compound & space group & theory & crystallographic density Dx [g/cm3] \\
\hline
YPa2N4 & Cmcm & ML-DFT-r2SCAN & 9.7 \\